A fitted model's guesses for materials that may not exist

We ran ML-r2SCAN+rVV10 on the (101) face of BiAsS3 [Pnma] (from the bulk band edges) and found that its valence band maximum below the vacuum level is 5.9 eV.
We ran ML-HSE on the (100) surface of VP2O7 [Fdd2] (from the bulk band edges) and found that its valence band maximum below the vacuum level is 9.3 eV.
We ran ML-HSE on the (011) face of Ag(HF2)2 [Fddd] (from the bulk band edges) and found that its valence band maximum below the vacuum level is 9.8 eV.
When the (10-10) face of LaHfTaO6 [P-31c] (from the bulk band edges) is calculated with ML-HSE, the valence band maximum below the vacuum level is 7.3 eV.
When the (010) surface of Pt(SO4)2 [P21/c] (from the bulk band edges) is calculated with ML-r2SCAN+rVV10, the valence band maximum below the vacuum level is 9.1 eV.
We ran ML-HSE on the (102) face of BeGa4Ag2Ge2Sb2S5 [I-42m] (from the bulk band edges) and found that its valence band maximum below the vacuum level is 5.2 eV.
We ran ML-HSE on the (0001) face of InGeSe [R-3m] (from the bulk band edges) and found that its valence band maximum below the vacuum level is 5.5 eV.
We ran ML-HSE on the (0001) face of ZnSiO3 [R-3] (from the bulk band edges) and found that its valence band maximum below the vacuum level is 7.0 eV.
When the (10-1) face of NaGa2Cu5As2H2Br14 [P-1] (from the bulk band edges) is calculated with ML-r2SCAN+rVV10, the valence band maximum below the vacuum level is 5.5 eV.
We ran ML-r2SCAN+rVV10 on the (001) face of UO2(OLi)2 [Cmce] (from the bulk band edges) and found that its valence band maximum below the vacuum level is 6.3 eV.
When the (100) surface of Ge2Si2S3P [C2] (from the bulk band edges) is calculated with ML-r²SCAN, the valence band maximum below the vacuum level is 5.3 eV.
When the (001) face of Ca2CdWO6 [P21/c] (from the bulk band edges) is calculated with ML-r²SCAN, the valence band maximum below the vacuum level is 5.3 eV.